Estimates, from a fitted model

For each compound: ML-estimated θ_D [K]; ML-estimated melting point [K]; ML-estimated mean atomic volume [Å³ per atom]
Sr0.8Ca0.2SnP: 249 1299 27.4
intermetallic Hf2.1Ni2Sn0.9: 316 1780 16.78
In3O2Pb2V2: 173 1076 18.83
cesium iron iodide Cs2FeI4: 102 775 46.2
lanthanum platinum germanide LaPt3Ge: 229 1691 18.88
Pb0.09Sn0.9Se0.1Te0.91: 193 969 31.5
ErNi2As1.07Si0.93: 342 1725 15.09
LaOs4Se11.9O0.1: 226 1412 21.5
potassium sodium fluoride K0.4Na0.6F: 408 1104 15.03
CaNi6As4: 336 1419 14.20
CCaRe2Si [Cmcm, orthorhombic]: 321 2045 15.68
intermetallic YbCo4Al: 333 1479 13.77
Al1.974Si0.006TiZr0.02: 614 1709 16.02
intermetallic Be3Bi2: 233 1110 18.75
BiC4MnTi6: 505 2218 12.87
O16Ru5Se17Zn: 226 825 18.28